Estimates, from a fitted model

Columns: ML-estimated low-frequency dielectric constant; ML-estimated ion-clamped dielectric constant
Al0.09Sn0.91O2 (P42/mnm) = 12.6, 3.91
AsMoO7V = 9.2, 3.92
BaRu0.05Mn1.95Bi2 = 26.7, 15.5
K2MnO3 = 8.9, 3.56
Ba0.25Sr0.75Cl2 = 7.5, 2.86
Sr3TiSn2O9 = 29.9, 4.18
tin(IV) chloride = 4.53, 2.90
Li3MoN3 = 10.8, 5.00
CaO12Sr3Ti4 = 357, 5.3
Sr2YNb0.7Ta0.3Ce0.016O6.032 = 28.6, 4.14
LiZnF3 = 9.4, 2.11
NiClF = 4.87, 3.05
RbTlO2 = 12.5, 4.49
Al0.4In0.6N = 10.7, 5.3
Ca5Ga6Si6Ru2O30 = 14.4, 3.25
SrSn0.998Cr0.002O3 = 17.3, 3.85
RbCo0.94Ni0.06F3 = 6.4, 2.23
MnPbWO6 = 36.1, 5.8
Sr2Al9Ga3TeO23 = 9.9, 2.88
P0.97As0.03Br4F = 5.0, 3.78
NbSi6WN4Cl23 = 4.49, 3.08
Br0.1Cl0.9 = 3.56, 3.61
Sr4GdAl3O10 = 12.3, 3.23
Fe1.8Tm0.2TeO6 (P4_2/mnm) = 18.4, 5.2